Machine-learning estimates, not calculations

MoN-terminated MoN(11−20)/TiN(001) interface by ML-estimated r²SCAN+rVV10 (remark: this method has passed no lab check, and failed one on pairs that react) => interfacial cleavage energy 3.25 J/m2
cubic NbC(100)/tetragonal AlInAs$_2$(100) [zincblende (110)] interface by ML-estimated r²SCAN+rVV10 (remark: this method failed a lab check: work of separation) => work of separation (WoS) 0.86 J/m2
Cu3Au-type NbIr$_3$(110)/tetragonal BaSrTi$_2$O$_6$(110) [perovskite (100)] interface by ML-estimated r²SCAN+rVV10 (remark: this method failed a lab check: work of separation) => work of separation (WoS) 2.6 J/m2
Cmcm CaAg(111) on Fm-3m Pb(111) by ML-estimated r²SCAN+rVV10 => work of separation (WoS) 1.22 J/m2
orthorhombic BaAg$_2$(011)/tetragonal MgSiAs$_2$(101) interface by ML-estimated r²SCAN+rVV10 (remark: this method failed a lab check: work of separation) => work of separation (WoS) 1.13 J/m2
cubic TbHg(110)/FeB-type ZrGe(010) interface by ML-estimated r²SCAN+rVV10 => work of separation (WoS) 2.41 J/m2
tetragonal Ta$_2$Si(112)/cubic AlSb(111)A interface by ML-estimated r²SCAN+rVV10 (remark: this method failed a lab check: work of separation) => work of separation (WoS) 2.74 J/m2
trigonal Ni$_2$In$_3$(0001)/B1 KF(100) interface by ML-estimated r²SCAN+rVV10 (remark: this method failed a lab check: work of separation) => work of separation (WoS) 0.4 J/m2
H-phase Ti$_2$AlN(0001)/monoclinic Ga$_4$GeO$_8$(001) interface by ML-estimated r²SCAN+rVV10 (remark: this method failed a lab check: work of separation) => work of separation (WoS) 4.2 J/m2
fcc Cu(111)/orthorhombic Ru$_4$Si$_3$(010) interface by ML-estimated r²SCAN+rVV10 => work of separation (WoS) 3.53 J/m2
I4/mmm In(110) on Pmc21 InGaN2(010) [wurtzite (10-10)] by ML-estimated r²SCAN+rVV10 (remark: this method failed a lab check: work of separation) => work of separation (WoS) 1.6 J/m2
cubic YPt$_3$(100)/scheelite-type CaWO$_4$(001) interface by ML-estimated r²SCAN+rVV10 (remark: this method failed a lab check: work of separation) => work of separation (WoS) 1.07 J/m2